Calculated results with some random noise added

compound & symmetry & case & functional & result \\
\hline
4H-SiC & #186 & arsenic at the silicon position adjacent to vanadium at the silicon position & approximate HSE06 & Eb for neutral defects (energy released on pairing) 1.97 eV \\
beta-Ga2O3 & C2/m & Zn on Ga's site next to a vacancy of O & approximate HSE06 & Eb for Zn(Ga)^{-1} + Vac(O)^{0} -> (Zn(Ga)–Vac(O))^{-1} (energy released on pairing) 0.4 eV \\